ML-r2SCAN meta-GGA predicts that Zr5Pb3 on top of Si(100) has an interface energy of -0.04 J/m2.
ML-r2SCAN meta-GGA gives ThO(LaO3) (P-1) a formation energy of -3.70 eV/atom.
ML-r2SCAN meta-GGA gives a Rh7Pd2(0001) slab (P-31m) a surface energy of 1.67 J/m2.
ML-r2SCAN+rVV10 with HSE06 band edges gives P63/m AcBr3(10-11) on F-43m InP(110) a valence-band edge of AcBr3 above that of InP of -2.02 eV.
ML-r2SCAN meta-GGA predicts that the (01-1) facet of Ag3Mo3O9(PO4) (P-1) has a VBM depth below vacuum of 6.68 eV.
ML-r2SCAN meta-GGA predicts that CdFe2Te4 (Pmn21) has an electronic dielectric constant of 10.9.
ML-HSE06 + spin-orbit coupling gives the junction between InxGa1−xP (x = 0.125) and InxGa1−xP (x = 0.6875), (001) orientation, at the in-plane lattice constant of In0.3125Ga0.6875P (remark: this method failed a lab check) a valence-band edge of In0.125Ga0.875P above that of In0.6875Ga0.3125P of -0.08 eV.
ML-r2SCAN meta-GGA predicts that a SrSnAs2(22-1) slab (C2/c) (from the bulk band edges) has a VBM depth below vacuum of 4.30 eV.
ML-r2SCAN meta-GGA predicts that SiAlON glass (26.2 at.% Si, 12.9 at.% Al, 39.6 at.% O and 21.3 at.% N) (remark: a learned potential made the glass) has a ΔEf of -2.24 eV/atom.
ML-HSE06 hybrid DFT gives C15H12N4 (P21/c) an estimated VBM–CBM gap of 3.16 eV.
ML-r2SCAN+rVV10 with HSE06 band edges predicts that Ni on Cd's site in Cd2GeSiAs4 (I-4) (in the growth that favours it most) (remark: further charges may be stable) has an E_form (EF at midgap) of 1.26 eV.
ML-r2SCAN+rVV10 with HSE06 band edges predicts that the V_{Zn} defect in Ca3Zn3Bi4 (I-43d) (remark: further charges may be stable) has an ε(-1/0) − Ev of 0.00 eV.
ML-r2SCAN with hybrid band edges predicts that GaN covered by amorphous Ti0.8As0.2O2.1 (remark: a learned potential made the glass; this method failed a lab check) has a conduction band offset (Ti0.8As0.2O2.1 minus GaN) of 0.90 eV.
ML-r2SCAN meta-GGA gives Mg14VPd3 (Pm-3m) an αV/3 at 300 K of 17.5 ppm/K.
ML-r2SCAN meta-GGA gives amorphous Si60Mg40 oxynitride with 19% N (remark: a learned potential made the glass) a ΔEf of -2.53 eV/atom.
ML-r2SCAN meta-GGA predicts that K3LiZr3Ga4N4 (Fd-3m) has a K0 of 67 GPa.
ML-DFT (PBEsol) predicts that Th2MnIr (P21/m) has a resistivity ρ at 300 K of 68 uOhm cm.
ML-r2SCAN meta-GGA predicts that Y3Sc9Al4Fe32 (Pc) has a rigidity modulus of 61 GPa.
ML-r2SCAN+rVV10 gives Li3In15Hg12Mo5Se8 (Cmmm) a formation energy of -0.30 eV/atom.
ML-HSE06 + spin-orbit coupling predicts that the junction between GaAs1−xSbx (x = 0.6875) and InxAl1−xAs (x = 0.1875), (001) orientation, at the in-plane lattice constant of GaSb (remark: this method failed a lab check) has a valence-band edge of GaAs0.3125Sb0.6875 above that of In0.1875Al0.8125As of 0.69 eV.
ML-r2SCAN meta-GGA gives HfC on top of CdZnTe2(001) an interface energy of 1.00 J/m2.
ML-r2SCAN meta-GGA predicts that YAgSn (P-42m) has a plasma frequency of 1.36 eV.
ML-r2SCAN meta-GGA gives HfRh3C4 (P63/m) a formation energy of -0.11 eV/atom.
ML-r2SCAN meta-GGA predicts that a dilute Rh solute in Au (Fm-3m) has a solution energy relative to the elemental solute of 0.53 eV.